These calculated values have been blurred a little, so none is exact

approximate HSE06 predicts that the Si_As-V_Ga complex in zinc-blende GaAs (remark: Si_As–v_Ga(0) can rearrange into a lower defect; Si_As–v_Ga can rearrange into a lower defect) has a E(0/-2) − E_VBM of 0.75 eV.

approximate HSE06 gives Lu on Hf's site next to Sn on Hf's site in monoclinic HfO2 a transition level for 0/-1 relative to the VBM of -0.09 eV.

approximate HSE06 predicts that a nearest-neighbor pair of an extra, interstitial F atom and B in place of one Si atom in 4H-SiC [P63mc] (remark: B_Si–F_i can rearrange into a lower defect; at or just beyond a band edge in HSE06) has a transition level above valence band (+1/0) of -0.18 eV.

approximate HSE06 gives S occupying one N site next to an empty N lattice site in wurtzite AlN a transition level for +1/0 relative to the VBM of 4.15 eV.

approximate HSE06 predicts that N at an O site next to Zn on the Ga site in InGaZnO4 [P2/m] (an ordered alloy) (remark: the host may rearrange around N_O–Zn_Ga(+2)) has a +2/-1 ionization level above the VBM of 1.89 eV.

approximate HSE06 gives a nearest-neighbor pair of a missing Al atom and N at an O site in θ-Al2O3 [C2/m] (remark: N_O–v_Al(-3) may not be converged; N_O–v_Al can rearrange into a lower defect) a -2/-3 level, VBM-referenced of 3.3 eV.

approximate HSE06 predicts that the Al_Zr-Si_Zr pair in monoclinic ZrO2 has an energy of the 0/-1 transition above the valence band top of 0.91 eV.

approximate HSE06 predicts that the B_Mg-V_O complex in rock-salt MgO (remark: B_Mg–v_O can rearrange into a lower defect) has a position of the +2/+1 level above the VBM of 4.12 eV.